# Output of a DFT surrogate for materials that may not exist

ML-hybrid DFT (HSE06) run on Lu1 O4 V1 (I41/a, No. 88), substitutional Ga impurity at the vanadium site (remark: further charges may be stable) finished: transition level above valence band (0/-1) = 1.01 eV